# ML estimates for materials that may not exist

| formula | symmetry | theory | birefringence Δn at 589 nm |
|---|---|---|---|
| Sr2NpZrO6 | C2/m | ML-r²SCAN shifted to the HSE06 gap | 0.026 |
| VAg2F6 | #136 | ML-r²SCAN+U shifted to the HSE06 gap | 0.039 |
| AcSmNa2Se4 | #5 | ML-r²SCAN+rVV10 shifted to the HSE06 gap | 0.130 |
| GeMoPbO7 | #31 | ML-r²SCAN+rVV10 shifted to the HSE06 gap | 0.171 |
| C18H32N8O6RhS4 | P-1 | ML-r²SCAN+rVV10 shifted to the HSE06 gap | 0.46 |
| Ba4S3Se | #65 | ML-r²SCAN+rVV10 shifted to the HSE06 gap | 0.0013 |
| Sr2PAt | #166 | ML-r²SCAN+rVV10 shifted to the HSE06 gap | 0.042 |
| Cr2AlTmO6 | #146 | ML-r²SCAN+U shifted to the HSE06 gap | 0.0200 |